These calculated values have been blurred a little, so none is exact

According to approximate HSE06, the C_Ga substitutional defect immediately neighbouring Zn occupying one Ga site in wurtzite GaN (P63mc) has a depth of the +1/0 level below the CBM of 2.77 eV.
According to approximate HSE06, Ge on Ga's site next to interstitial H in β-Ga2O3 has a charge transition level (+2/0) below the conduction band minimum of 1.07 eV.
According to approximate HSE06, the Si_Sc-Si_Sc pair in bixbyite Sc2O3 has an energy of the +3/+2 transition below the conduction band bottom of 4.88 eV.
According to approximate HSE06, a complex of zirconium substituting for aluminum and zirconium in place of one aluminum atom in α-Al2O3 has a +1/0 level below the conduction band minimum of 2.57 eV.
At the approximate HSE06 level, a complex of O on the C site and S replacing a C atom in 4H-SiC shows a +2/+1 thermodynamic level below the CBM of 0.66 eV.
At the approximate HSE06 level, substitutional Li on the Zn sublattice next to N on the O site in crystalline InGaZnO4, with Ga and Zn ordered in rows (remark: Li_Zn–N_O(+4) has rearranged away from the named sites; Li_Zn–N_O(+4) may not be converged) shows a +4/+3 thermodynamic level below the CBM of 2.67 eV.
According to approximate HSE06, sodium in place of one calcium atom paired with interstitial hydrogen in CaF2 (Fm-3m) has a transition level below conduction band (0/-2) of 2.38 eV.
According to approximate HSE06, a complex of Mg occupying one Hf site and the Mg-on-Hf substitution at nearest-neighbour separation in HfO2 (Pca21) (remark: Mg_Hf–Mg_Hf(-4) may not be converged) has a ε(-2/-4) measured down from the conduction band edge of 3.95 eV.
At the approximate HSE06 level, the Cl_O-Cl_O pair in cuprite Cu2O shows a CBM-referenced depth of ε(+1/0) of 1.52 eV.
At the approximate HSE06 level, one Ca atom in place of a host Zr atom immediately neighbouring Nb substituting for Zr in monoclinic ZrO2 shows a transition level below conduction band (-2/-3) of 0.21 eV.
According to approximate HSE06, the N monovacancy and an interstitial H atom on neighbouring sites in BN (F-43m) (remark: v_N–H_i(-1) can rearrange into a lower defect; v_N–H_i can rearrange into a lower defect) has a E_C − ε(0/-1) of 1.18 eV.
At the approximate HSE06 level, the Na_Cd-V_Cd complex in sphalerite-type CdTe shows a 0/-1 level below the conduction band minimum of 1.17 eV.
At the approximate HSE06 level, C on N's site next to a vacancy of N in β-Si3N4 shows a transition level below conduction band (-2/-3) of 0.01 eV.
At the approximate HSE06 level, a complex of a tin atom occupying an indium site and a hydrogen atom at an interstitial site in In0.5Ga0.5As, with In and Ga in alternate (001) planes (the real alloy is mostly random) shows a transition level below conduction band (+2/0) of -0.05 eV.